AgOF (space group Pmn21, no. 31); ML-HSE06; predicted VBM–CBM gap 1.61 eV
Al-terminated 211 MAX-structured Ti2AlN(0001)/CuPd(110) interface; ML-r²SCAN+rVV10 (remark: this method failed a lab check); reversible work per unit area to separate the interface into two free surfaces 3.97 J/m2